Output of a DFT surrogate for known or invented materials (not simulated directly):

* Cd2SnSiAs4 in I-4: ML-HSE06 estimated band gap with spin-orbit coupling 0.81 eV
* SbAlNi2S6 in P21/m: ML-r2SCAN gap slope with pressure -34 meV/GPa
* hexagonal Hf4CuInC2 in P-6m2, No. 187: ML-r2SCAN formation energy with spin-orbit coupling -0.63 eV/atom
* monoclinic CdLaZr2S4 in P2/m, No. 10: ML-r2SCAN resistivity times mean free path along worst axis 30.3 ×10⁻¹⁶ Ω m²
* orthorhombic Lu4Zr2S5O5 in Pnma, No. 62: ML-r2SCAN shifted to the HSE06 gap onset of direct absorption at 10 per μm 3.83 eV
* cubic PbBe5 in F-43m, No. 216: ML-r2SCAN elastic constant (C11) 175 GPa
* Sr7Al4GaAg2Pt5 in Cm: ML-r2SCAN resistivity times mean free path along worst axis 58 ×10⁻¹⁶ Ω m²
* rhombohedral ScSn2Bi3 in R3m, No. 160: ML-r2SCAN+rVV10 Young's modulus 52 GPa
* Ba6PtRu2O12Cl2 in P-3m1: ML-r2SCAN hole mass (in the ab plane) 7.0 m_e
* rhombohedral ordered ScMg0.25Zn0.75 in R-3m, No. 166: ML-r2SCAN density 4.27 g/cm³
* orthorhombic Yb2In3Ni2C4 in Pnma, No. 62: ML-r2SCAN elastic constant (C13) 60 GPa
* monoclinic PrCl2F in C2/c, No. 15, calculated at 300 K: ML-r2SCAN frequency below which heat is carried (90%) 163 cm-1
* rhombohedral Y2Zn5B2 in R-3m, No. 166: ML-r2SCAN (remark: probably metallic, and in good metals electrons carry most of the heat) minimum lattice thermal conductivity 1.02 W/(m K)
* AlO in Imm2, (010) surface, from the bulk band edges: ML-HSE06 electron affinity 3.10 eV
* TiNb3C3 in I4132: ML-r2SCAN longitudinal sound speed 7.88 km/s
* hexagonal PbCrS2 in P6_3/mmc, No. 194, point defect V_Pb^0, Pb-rich regime: ML-r2SCAN change of net moment 0.01 μB